According to ML-r²SCAN, the (201) surface of ScGa6 [P4/nbm] has a workfunction of 4.2 eV.